To the reader: each result here is what a machine-learned model estimates the named functional would give, not a calculation or measurement. Some random noise has been added.

Question: For a pair of adjacent defects in silicon comprising Zr at a site normally held by Si and one Au atom in an interstitial position (remark: all defects neutral), what is the pair binding energy in ML-estimated HSE06? Answer: 2.70 eV.
According to ML-estimated HSE06, the binding energy for SiGe (F-43m) containing Sr substituting for Ge and one Ag atom in place of a host Si atom as nearest neighbours (remark: all defects neutral) equals 1.69 eV.
ML-estimated HSE06 puts the total binding energy for a vacant site bordered by one Te and three C in substitutional positions in Ge (remark: all defects neutral) at 2.95 eV.
The total binding energy (energy released on assembling the neutral cluster from isolated neutral defects) that ML-estimated HSE06 assigns to the vacancy-dopant cluster SbN2V in Ge is 5.0 eV.
Within the ML-estimated HSE06 approximation, the neutral-pair binding energy for the W-on-Ge substitution next to an interstitial Nb atom in Ge (Fd-3m) takes the value about 2.3 eV.
Q: What is the ML-estimated HSE06 total binding energy (fully separated minus clustered, neutral charge states throughout) for the BS2V cluster in Ge (Fd-3m)? A: 4.7 eV.
Our ML-estimated HSE06 estimate of the pair binding strength (energy by which the neutral pair lies below its separate neutral constituents) for one Br atom in place of a host Ge atom and an extra Sc atom between lattice sites in adjacent positions in the SiGe (F-43m) lattice is 2.3 eV.
This section concerns a vacancy with two Ge on neighbouring lattice sites in Si (Fd-3m) after capturing interstitial B, whose attachment energy (one extra neutral interstitial joining a neutral cluster, positive if bound) in ML-estimated HSE06 is about 7.31 eV.
ML-estimated HSE06 predicts the interstitial trapping energy (energy before capture minus energy after, neutral charge states throughout) for one O atom in an interstitial position bound to a dopant-vacancy complex of composition PV in silicon to be about 2.59 eV.
With exchange and correlation described by ML-estimated HSE06, the defect-defect binding energy for one Ni atom in place of a host Ge atom as a nearest neighbour of a substitutional Nb atom in germanium (remark: all defects neutral) is 1.4 eV.
The ML-estimated HSE06 functional places the neutral-state binding energy for the Ga_Ge substitutional defect and Re on the Ge sublattice in adjacent positions in the Ge lattice at -0.03 eV.
Here the pair binding strength (energy by which the neutral pair lies below its separate neutral constituents) for a single Mn interstitial and H substituting for Si side by side in Si is given by ML-estimated HSE06 as about 2.47 eV.
Within ML-estimated HSE06, the association energy (energy released on pairing, with all species neutral) for a defect pair in SiGe, ordered as zinc blende (the real alloy is random) with interstitial Na next to interstitial Pt comes to about 1.7 eV.
For a pair of adjacent defects in SiGe, ordered as zinc blende (the real alloy is random) comprising P occupying one Si site and an extra Mn atom between lattice sites, we find the ML-estimated HSE06 neutral-pair binding energy to be 0.7 eV.
Note on a defect pair in SiGe, ordered as zinc blende (the real alloy is random) with the Sc_Si substitutional defect next to an extra Pd atom between lattice sites: pair stabilization energy (energy saved by combining two neutral defects into a neutral complex) with ML-estimated HSE06 is about 2.0 eV.
If you need the association energy (energy released on pairing, with all species neutral) for an extra H atom between lattice sites paired with a substitutional Ni atom at nearest-neighbour distance in Ge, ML-estimated HSE06 gives 1.83 eV.
This section concerns Au at an interstitial site trapped by a complex of one vacancy and three S on adjoining lattice sites in Ge (Fd-3m) (remark: all defects neutral), whose interstitial trapping energy in ML-estimated HSE06 is 2.58 eV.
The total complex binding energy (summed formation energies of the neutral constituents minus that of the neutral cluster) for a monovacancy with two C and one Al substituted in its first shell in silicon, according to ML-estimated HSE06, is 1.93 eV.
